Compound & Symmetry & Case & Theory & Remark & Result \\
\hline
Zn$_2$AlS$_2$N & #36 & (100) face, from the bulk band edges & ML-r2SCAN & - & ionisation energy 6.28 eV \\
a-Ge$_{15}$Sb$_{11}$Te$_{52}$Se$_{22}$ & - & - & ML-r²SCAN with HSE06's shift & a learned potential made the glass; this method failed a lab check & predicted optical band gap E$_g$ from the Tauc plot 0.81 eV \\
ScMn$_2$Al$_5$ & #139 & - & ML-r2SCAN & - & electrical resistivity at 300 K 26.0 uOhm cm \\
KTi₃Bi₅ & P6/mmm & - & ML-r²SCAN+rVV10 & - & compression modulus 33.7 GPa \\
amorphous CaSiO$_3$/Ge gate stack & - & - & ML-r²SCAN with hybrid band edges & a learned potential made the glass; this method failed a lab check & conduction-band edge of CaSiO$_3$ above that of Ge 3.43 eV \\
LaAu$_2$Al & #62 & - & ML-r2SCAN & - & plasma frequency ω$_p$ 2.84 eV \\
La$_2$Pd$_5$Ge$_2$ & #123 & (001) face & ML-r2SCAN & - & surface formation energy 1.11 J m⁻² \\
Mn$_2$CuAl$_3$ & #123 & (101) face & ML-r2SCAN & - & work function 4.25 eV \\
Ti2Ga on AlGaSb2(001) & - & - & ML-r2SCAN & - & areal energy density of the interface 0.73 J m⁻² \\
ZnGa$_2$Te$_2$S$_2$ & #5 & - & ML-r²SCAN+rVV10 & - & shear modulus μ 26.1 GPa \\
Y$_{0.5}$La$_{0.5}$ScO$_3$/CaSnO$_3$, (001) orientation, at the in-plane lattice constant of Ba$_{0.5}$Pb$_{0.5}$Hf$_{0.75}$Sn$_{0.25}$O$_3$ & - & - & an ML model of a dielectric-dependent hybrid with spin–orbit coupling & this method failed a lab check & valence-band edge of La$_{0.5}$Y$_{0.5}$ScO$_3$ above that of CaSnO$_3$ 0.70 eV \\
ScAlTe & #129 & neutral vacant Al site (Va$_{Al}$), Al-rich & ML-r2SCAN & - & E$_{form}$ 0.49 eV \\
Ca5Ge3O11 & P-1 & - & ML-r²SCAN, quasi-harmonic to first order & - & direction-averaged linear expansion coefficient α$_L$(300 K) computed with the r2SCAN functional 10.4 ppm/K \\
MgGa2O4 & Imma & I on O's site, in the growth that favours it most & ML-r²SCAN with HSE06 band edges & further charges may be stable & E$_{form}$ (E$_F$ at midgap) 2.59 eV \\
K3Al2Bi3 & Cmcm & - & ML-r²SCAN+rVV10 & - & predicted band gap 0.54 eV \\
Sr3Zn2SiTe4S3 & P21 & - & ML-r2SCAN & - & compression modulus 35.3 GPa \\
amorphous Ge79Mg16Al5 oxide & - & - & ML-HSE06 & a learned potential made the glass & predicted bandgap with tail states 4.52 eV \\
film of Ru (0001) on CdF$_2$ (111) (fluorite structure) & - & - & ML-r²SCAN+rVV10 with HSE06 band edges & - & Schottky barrier height for electrons 0.63 eV \\
β-Al0.75In0.25GaO3/β-Al1.25In0.5Ga0.25O3 on β-Al0.5In0.5GaO3(010) & - & - & an ML model of a dielectric-dependent hybrid with spin–orbit coupling & this method failed a lab check & conduction-band edge of β-Al$_{1.25}$In$_{0.5}$Ga$_{0.25}$O$_3$ above that of β-Al$_{0.75}$In$_{0.25}$GaO$_3$ -0.05 eV \\
Ru3Mg4 & C2/m & neutral Ru vacancy, Ru-rich & ML-r2SCAN & - & E$_{form}$ 0.92 eV \\
amorphous 40.8Ta$_2$O$_5$-26.8MgO-21.1TiO$_2$-11.3SiO$_2$ (mol%) & - & - & ML-HSE06 & a learned potential made the glass & predicted bandgap with tail states 4.47 eV \\
KZnAsO$_4$ & #82 & neutral vacant Zn site (Va$_{Zn}$), Zn-rich & ML-r2SCAN & - & E$_{form}$ 7.22 eV \\
KBa$_2$Br$_5$ & #71 & - & ML-HSE06 & - & predicted band gap 4.95 eV \\
Sc$_2$NiGa & #216 & - & ML-r2SCAN & - & electrical resistivity at 300 K 50 uOhm cm \\
film of Na (110) on MgF$_2$ (100) (rutile structure) & - & - & ML-r²SCAN+rVV10 & this method failed a lab check & work of separation 0.28 J m⁻² \\
Ta8Fe3NiO24 & Pm & - & ML-r²SCAN+U & - & m$_h$* 29.8 m0 \\
Sr$_7$In$_3$N$_2$ & #65 & (041) face & ML-r2SCAN & - & work function 2.69 eV \\
Hf3Zn4Mn & R-3m & - & ML-r2SCAN & - & predicted band gap 0.00 eV \\
TiRuO$_4$ & #109 & (116) face & ML-r2SCAN & - & surface formation energy 1.24 J m⁻² \\
CaNb$_2$O$_6$ (010)/GaAs (110) heterointerface & - & - & ML-r²SCAN+rVV10 with HSE06 band edges & - & valence-band edge of CaNb$_2$O$_6$ above that of GaAs -4.02 eV \\
Ga$_{0.25}$In$_{0.75}$As/Zn$_{0.25}$Cd$_{0.1875}$Mg$_{0.5625}$Se, (110) orientation, at the in-plane lattice constant of In$_{0.9375}$Al$_{0.0625}$P & - & - & ML-HSE06 with spin–orbit coupling & this method failed a lab check & conduction-band edge of Zn$_{0.25}$Cd$_{0.1875}$Mg$_{0.5625}$Se above that of In$_{0.75}$Ga$_{0.25}$As 0.72 eV \\
amorphous Ta$_{0.9}$Nb$_{0.1}$O$_{2.14}$N$_{0.24}$/ML WSe$_2$ gate stack & - & - & ML-r²SCAN with hybrid band edges & a learned potential made the glass; this method failed a lab check & conduction-band edge of Ta$_{0.9}$Nb$_{0.1}$O$_{2.14}$N$_{0.24}$ above that of WSe$_2$ 0.01 eV \\